Within ML-r2SCAN, Sc5PdAu4 (P4/mmm) is found to have a cohesive energy with SOC of 4.8 eV/atom.
NbAgCu (P-6m2) was studied in ML-r2SCAN, where its cohesive energy with SOC equals 4.2 eV/atom.
Tl4TiSe4 (P21/c) was studied in ML-r2SCAN+rVV10, where its cohesive energy with SOC equals 3.2 eV/atom.
Within ML-r2SCAN, Y4AuF (Cm) is found to have a cohesive energy with SOC of 4.8 eV/atom.
Ge2BiIr2 (C2/m) was studied in ML-r2SCAN, where its cohesive energy with SOC equals 4.6 eV/atom.
Si2H10Cl2N2Pt (P4/mnc) was studied in ML-r2SCAN+rVV10, where its cohesive energy with SOC equals 3.5 eV/atom.
CaIrZnMg2 (P4/mmm) was studied in ML-r2SCAN, where its cohesive energy with SOC equals 3.0 eV/atom.
Within ML-r2SCAN, Nb3Ir2Pt3 (Pmmm) is found to have a cohesive energy with SOC of 6.6 eV/atom.